Within ML-GGA-PBEsol, SrFe2 [Fd-3m] is found to have a bulk resistivity at room temperature of 43 micro-ohm cm.
Within ML-r²SCAN, the (100) surface plane of YS [#225] is found to have an E_vac − EF of 2.3 eV.
Within ML-r2SCAN+U, the (331) surface plane of FeBa2TeO6 [#225] is found to have an ionization energy of 3.7 eV.
Si10.9Ta10.2B9.9P2O67.1 glass was studied in ML-r2SCAN with HSE06's shift (remark: a learned potential made the glass; this method failed a lab check), where its estimated optical band gap (Tauc) equals 5.2 eV.
the a-In0.7Ca0.3O1.35/GaN interface was studied in ML-r2SCAN with hybrid band edges (remark: a learned potential made the glass; this method failed a lab check), where its conduction-band offset ΔEc (In0.7Ca0.3O1.35 minus GaN) equals -1.1 eV.
The (010) surface of CaLa2ON2 [Cmc21] was studied in ML-r²SCAN, where its surface formation energy equals 0.8 J/m^2.
Within ML-HSE, amorphous Ge43As16Te38Se3 (remark: a learned potential made the glass) is found to have an estimated bandgap energy with band tails omitted of 1.3 eV.
The (100) surface plane of Zn3P2S8 [#119] was studied in ML-r²SCAN, where its ionization energy equals 6.3 eV.
Within ML-r²SCAN, the (110) surface plane of Co2YSiP [#107] is found to have an E_vac − EF of 3.7 eV.
Zn22.9Al13.9Si6.5O56.7 glass was studied in ML-r2SCAN+rVV10 (remark: a learned potential made the glass), where its dens. equals 4.1 g cm⁻³.
The (10-11) surface plane of MoC [#189] was studied in ML-r²SCAN, where its r²SCAN adsorption energy of NH3 equals -1.3 eV.
The O_i defect in PuBa2O5 [#15] (optimal growth conditions for forming the defect) was studied in ML-r2SCAN with HSE06 band edges (remark: further charges may be stable), where its midgap formation energy equals 1.3 eV.